Estimates from a network trained on simulations for real and hypothetical materials:

ML-r2SCAN+rVV10 gives IrWSe5 (P-1) an estimated E<sub>gap</sub> of 0.0 eV. ML-r²SCAN gives Y<sub>3</sub>Mg<sub>3</sub>PdCuAu (P-6) a bulk modulus B of 71 GPa. ML-r²SCAN gives LiGaW<sub>2</sub>O<sub>8</sub> (P2/c) a static k value of 17. ML-r2SCAN+rVV10 with HSE06 band edges gives monoclinic tantalum diantimonide (001) on top of cubic strontium sulfide (100) (remark: this method failed a lab check) an n-type Schottky barrier height of 0.7 eV. ML-HSE06+D3 gives Cu<sub>2</sub>SnTe<sub>2</sub>O (Cmc2<sub>1</sub>) an E<sub>form</sub> of -0.4 eV per atom. ML-HSE06 + SOC gives the junction between Hg<sub>0.375</sub>Mg<sub>0.625</sub>Se and In<sub>0.5</sub>Ga<sub>0.5</sub>As, strained to ZnSe<sub>0.75</sub>Te<sub>0.25</sub> (110) (remark: this method failed a lab check) a conduction band offset (In<sub>0.5</sub>Ga<sub>0.5</sub>As relative to Hg<sub>0.375</sub>Mg<sub>0.625</sub>Se) of 0.0 eV. ML-r²SCAN predicts that an Os<sub>3</sub>Hf gate electrode on amorphous silica (remark: a learned potential made the glass) has an unrelaxed interfacial separation energy per unit area of 1.9 J/m^2. ML-r²SCAN predicts that Sc<sub>8</sub>CdAl<sub>2</sub> (Immm) has an estimated E<sub>gap</sub> of 0.0 eV.